Ba3Ga2Si4 [C2/m] by ML-r2SCAN => √⟨v_F²⟩ 4.72 ×10⁵ m/s
Mo2Nb3Ti2 [C2/m] by ML-r2SCAN => √⟨v_F²⟩ 3.46 ×10⁵ m/s
Sc6C2PSe3 [C2/m] by ML-r2SCAN => √⟨v_F²⟩ 5.41 ×10⁵ m/s
Rh3PtMg16Ba4 [P-3m1] by ML-r2SCAN => √⟨v_F²⟩ 3.86 ×10⁵ m/s
La2ZrTiIr2Pd42 [P-3m1] by ML-r2SCAN => √⟨v_F²⟩ 2.04 ×10⁵ m/s
AuFe6Ti [P4/mmm] by ML-r2SCAN => √⟨v_F²⟩ 4.15 ×10⁵ m/s
Sc8Co3Si12Ir16Pt [P-4m2] by ML-r2SCAN => √⟨v_F²⟩ 3.18 ×10⁵ m/s
Pd3Zr2 [Cmce] by ML-r2SCAN => √⟨v_F²⟩ 3.41 ×10⁵ m/s
AgPt4Pd7 [P-3] by ML-r2SCAN => √⟨v_F²⟩ 2.88 ×10⁵ m/s
Ni5Ga2Al [I4/mmm] by ML-r2SCAN => √⟨v_F²⟩ 4.43 ×10⁵ m/s
In4HfBa2 [Cmmm] by ML-r2SCAN => √⟨v_F²⟩ 4.41 ×10⁵ m/s
Pd2Sc3 [P4/mmm] by ML-r2SCAN => √⟨v_F²⟩ 4.64 ×10⁵ m/s
AlInY [Pnma] by ML-r2SCAN => √⟨v_F²⟩ 4.66 ×10⁵ m/s
Ta2Ba3F7 [I4/mmm] by ML-r2SCAN => √⟨v_F²⟩ 4.07 ×10⁵ m/s
ordered In0.1Ga0.4Al0.5 [Pmmm] by ML-r2SCAN => √⟨v_F²⟩ 13.9 ×10⁵ m/s
ordered Mg0.8125Zn0.1875 [Amm2] by ML-r2SCAN => √⟨v_F²⟩ 9.0 ×10⁵ m/s